{"formula": "KNbO3/BiScO3 heterojunction, pseudomorphic on GdScO3(001)", "xc": "an ML model of a dielectric-dependent hybrid+SOC", "remark": "this method failed a lab check", "ΔE_v (KNbO3 relative to BiScO3) [eV]": -0.7}
{"formula": "(10-11) Y4Be4Al3Si surface", "sg": "P-6m2, no. 187", "xc": "ML-r²SCAN", "surface energy γ [J/m2]": 1.4}